Estimates, from a fitted model

Columns: ML-estimated lattice part of the thermal conductivity [W/(m K)]; ML-estimated bulk modulus K [GPa]; ML-estimated heat of formation [eV/atom]; ML-estimated Debye temperature [K]
TiGeOs$_2$ | 12.4 272 -0.50 400
Ca5Zn2Sb6 | 1.26 45.4 -0.82 250
Nd1.95Ca1.05Te4 | 1.56 41.0 -1.70 190
MgOP$_{0.96}$Y$_{0.04}$ | 6.5 76 -1.97 520
Sr5In2S6 | 1.72 45.5 -1.87 260
CaCuS$_2$ | 2.49 62 -1.27 300
Ba$_5$In$_2$Sb$_6$ | 0.72 33.2 -0.96 180
Cs$_{0.005}$Cu$_{0.005}$Bi$_2$S$_3$ | 1.02 36.3 -0.30 190
NaTaZn$_2$Sb$_2$P | 1.36 41.4 -0.33 190
LaAlSe$_3$ | 1.47 61 -1.69 250
Rb$_3$Mn$_3$Te$_{11}$ | 0.73 17.3 -0.56 140
DyGe0.07Sb2Te0.93 (Im-3) | 1.14 59 -0.87 220
HfInP | 7.1 106 -0.86 270
Ti1.4Se0.6Sn | 4.04 102 -0.75 310
EuCu2Bi2 | 1.48 53 -0.38 160
AgSn$_{0.75}$Bi$_{0.25}$Se$_2$ | 0.378 56 -0.32 180